Estimated by a model fitted to DFT

With ML-r2SCAN, we obtain for Hf migration by the vacancy mechanism in Ge [Fd-3m] (diamond-cubic, on Ge's site, paired with a vacancy of Ge, charge -2) a migration barrier of 1.67 eV.
Calculations on Fe interstitial in charge state 0 in Sc2O3 [Ia-3] (bixbyite) with ML-predicted HSE06 yield a migration barrier of 0.93 eV.
With ML-HSE06, we obtain for the nearest-neighbour configuration of a single Ag atom replacing Si and interstitial Mn in 4H-SiC a stabilization energy of the pair in Ag_Si(0) + Mn_i(+2) → Ag_Si–Mn_i(+2) of 1.94 eV.
Calculations on the nearest-neighbour configuration of substitutional Zn on the Zr site and Li occupying one Hf site in HfZrO4 [Pc] (an ordered alloy) with ML-predicted HSE06 yield a binding energy (positive if they attract) (Li_Hf(-3) + Zn_Zr(-2) → Li_Hf–Zn_Zr(-5)) of -0.64 eV.